Properties predicted by machine learning for real and hypothetical materials

Calculations on a (110)-oriented Ti<sub>2</sub>Mo<sub>2</sub>Ru surface (I4/mmm) with ML-r2SCAN yield an E<sub>surf</sub> of 2.8 J/m2.

With ML-r2SCAN, we obtain for O and Zn on each other's sites in OZn (Pmma) (charge: 0) an E<sub>f</sub> (close antisite pair) of 8.4 eV.